A machine-learned model estimated all of the following values to approximate the stated functional; they are not calculations or measurements. Some random noise has been added.

As for Mg(0001) deposited over F impurities at 6.1e14 cm⁻² on W-ended WC(0001) (tungsten carbide structure) (remark: this method has passed no lab check, and failed one on pairs that react), the work of separation (relaxed separated slabs minus the joined interface, per unit area, with the impurity on its preferred side) with ML-r2SCAN+rVV10 comes out at 2.23 J/m2.
At the ML-r2SCAN level, the impurity-modified work of separation for a layer of Ta(110) on a substrate of corundum-type Al2O3(11-20) with an amount of B equivalent to 2/3 ML sandwiched between them (remark: not checked against measurements) is about 1.2 J/m².
Next is one Ta atom in an interstitial position as a nearest neighbour of P on the O sublattice in litharge-type SnO, where ML-HSE06 puts the defect-pair binding energy (all species neutral, positive for attraction) at about 0.9 eV.
The neutral-pair binding energy (positive when the pair is more stable than its separate neutral parts) obtained with ML-HSE06 for Te substituting for Se with an empty W lattice site as its nearest neighbour in monolayer WSe2 is 1.1 eV.
The ML-r2SCAN value of the relaxed work of separation (impurity left on the energetically preferred surface) for Sn(100) on TaN(110) (rock salt structure) with a sheet density of 4.9e14 Cl atoms per cm² trapped beneath the film (remark: not checked against measurements) is 0.2 J/m².
Our ML-r2SCAN estimate of the segregation energy (minimum dopant energy over interface sites minus its energy within the semiconductor) for In on the Si sublattice at the interface of Si(001) with an overlayer of YH2 (remark: an idealized interface) is -1.1 eV.
Property: film-substrate work of separation (including relaxation, with the impurity remaining on the surface where it is more stable); system: Nb(110) on MgF2(101) (rutile structure) with 2.6e14 S atoms per square centimetre trapped beneath the film (remark: this method failed a lab check: a work of adhesion's change between two substrates); ML-r2SCAN+rVV10 value: 0.6 J/m².
In the ML-r2SCAN description of C at an interstitial site at the junction of amorphous Ga2O3 and Si(001) (remark: an idealized interface; a learned potential made the glass), the segregation energy (energy change on moving the dopant from inside the semiconductor to its most stable interface site) is about -0.8 eV.
Q: What is the ML-r2SCAN relaxed separation energy per unit area for In(101) in contact with RuSi(110) (caesium chloride structure) across an interface containing 8.4 O atoms per square nanometre (remark: not checked against measurements)? A: 1.06 J/m2.
Method: ML-r2SCAN; property: dopant segregation energy (positive if the dopant prefers the semiconductor interior to every interface site); structure: the La5Si3/Ge(001) heterointerface hosting Al on a host lattice site (remark: an idealized interface); value: -0.7 eV.
